Approximate values from a learned model for materials that may not exist (not simulated directly):

NbGdLiKO5 (P4/nmm) by ML-r²SCAN (remark: without LO-TO splitting) -> top optical phonon 847 cm⁻¹
Ho(OH)2Br (P21/m) by ML-r²SCAN+rVV10 (remark: without LO-TO splitting) -> top optical phonon 3775 cm⁻¹